Estimates, from a fitted model

compound | ML-estimated band gap [electron volts]
GeSe0.99S0.01 | 1.2
Cs$_{0.05}$Rb$_{0.95}$Tm$_2$Ag$_3$S$_5$ | 2.4
MgMnNiO4 | 1.8
KCa$_2$BCl$_2$O$_3$ | 6.8
Li$_{1.92}$Na$_{0.08}$V$_2$S$_3$O$_{12}$ | 2.5
Gd$_{0.59}$Sc$_{1.41}$Se$_3$ | 1.1
Sr$_4$Ge$_2$P$_2$O$_{13}$ | 5.7
Cs$_2$KFeCl$_6$ | 2.2